Crystal, Space group, System, Method, Remark, Result
Ca3SnO(110) (Pm-3m) on Te2SO7(010) (Pmn2_1), -, -, ML-r²SCAN+rVV10, this method failed a lab check, ideal work of separation 1.29 J/m2
Ge8Sb31Te26Se35 glass (at.%), -, -, ML-r²SCAN+D3, a learned potential made the glass, formation energy per atom -0.10 eV atom⁻¹
In0.125Ga0.875As0.5625P0.4375/In0.625Al0.1875Ga0.1875As0.1875P0.8125 on InP(110), -, -, ML-HSE06 + spin-orbit coupling, this method failed a lab check, barrier height for electrons going from In0.125Ga0.875As0.5625P0.4375 to In0.625Al0.1875Ga0.1875As0.1875P0.8125 0.27 eV
CuFeO3, R-3, -, ML-r²SCAN+U and HSE06, -, static dielectric constant ε_0 21.8
C13H11N3O2S, P-1, Cl(O) defect, ML-r²SCAN with HSE06 band edges, further charges may be stable, (0/+) charge transition level above the VBM 1.07 eV
"Nb2O5–ZrO2–TiO2–Ta2O5 glass (43.5 mol% Nb2O5, 46.4 mol% ZrO2, 8.7 mol% TiO2, 1.4 mol% Ta2O5)", -, -, ML-r²SCAN+rVV10, a learned potential made the glass, formation energy per atom -3.12 eV atom⁻¹
Ti3Ru4Bi, Pmmm, "Bi and Ti on each other's sites, charge: 0", ML-r²SCAN, -, antisite pair formation energy (nearby sites) 1.30 eV
P8O13, R-3, -, ML-DD-r²SCANH, -, estimated bandgap energy 6.80 eV
CsHoZnTe3, Cmcm, Mg(Ho) defect, ML-r²SCAN+rVV10 with HSE06 band edges, further charges may be stable; 4f levels left out, (-/0) charge transition level above the VBM 0.26 eV
Zn3(LaO3)(PO4), Cm, -, ML-r²SCAN, -, static dielectric constant ε_0 13.8
YbAu4, I4/m, (210) surface, ML-r²SCAN, -, work function Φ 4.29 eV
AgTi electrode on hafnium oxide, -, -, ML-r²SCAN, a learned potential made the glass, unrelaxed W_ad 2.24 J/m2
Si0.83Zr0.17O0.94N0.71 glass, -, -, ML-r²SCAN, a learned potential made the glass, low-frequency dielectric constant 8.2
lithium chloride (100) (Fm-3m) on a cadmium selenide (10-10) (P6_3mc) substrate, -, -, ML-r²SCAN+rVV10 with HSE06 band edges, -, barrier height for holes going from LiCl to CdSe -2.13 eV
YRh2 contact to In2AsP(001), -, -, ML-r²SCAN, -, interface energy E_int -0.11 J/m2
ordered Hf0.5Ti0.5O2, I4_1/amd, "V(O) defect, under the most favorable growth conditions for the defect", ML-r²SCAN with HSE06 band edges, further charges may be stable, formation energy for E_F in the middle of the band gap 0.07 eV
Ca4GeTePt2O12, P3m1, -, ML-r²SCAN+U, -, average electron effective mass 1.06 mₑ
CsRb3Al4F16, P4/mbm, -, ML-r²SCAN, without LO-TO splitting, ω_max(Γ) 737 1/cm
LaFeIn2, Cmcm, -, ML-r²SCAN, -, ħω_p 2.59 eV
KFe5O8, P4_332, -, ML-r²SCAN+U, -, estimated bandgap energy 2.03 eV
SnONLa, Pnma, -, ML-r²SCAN+rVV10, -, mean κ_lat at 300 K with no phonon–isotope scattering (r2SCAN phonon BTE) 5.6 W/m-K
WNi4 on diamond(111), -, -, ML-r²SCAN with HSE06 band edges, this method failed a lab check, Schottky barrier Φ_n 4.37 eV
crystalline Ga3CuN4 on amorphous HfSiO4, -, -, ML-r²SCAN, a learned potential made the glass, unrelaxed W_ad 1.35 J/m2
Zn22As32Te7S39 glass (at.%), -, -, ML-r²SCAN with HSE06's shift, a learned potential made the glass; this method failed a lab check, estimated Tauc gap 1.54 eV